AlClCuTe4 (space group #82); ML-r²SCAN+rVV10 and r²SCAN; largest longitudinal d 9.0 pC/N
Sb2Te3 (space group #62); ML-DFT (r2SCAN); r2SCAN gap without the coupling 0.55 eV